Estimates for ideal, clean interfaces

At the estimated r2SCAN+rVV10 level, LaSe(100) on BaZrN2(001) (remark: this method failed a lab check: work of separation) shows an interfacial work of separation of 1.2 J m⁻².